Machine-learning estimates, not calculations

ML-predicted HSE06 gives interstitial C as a nearest neighbour of interstitial Mn in monoclinic HfO2 (remark: shallow levels aren't counted) a transition level below conduction band (+8/+7) of 4.76 eV.

estimated HSE06 predicts that one Cl atom in place of a host C atom and an extra Cl atom between lattice sites side by side in 4H-SiC has a neutral complex dissociation energy of 2.6 eV.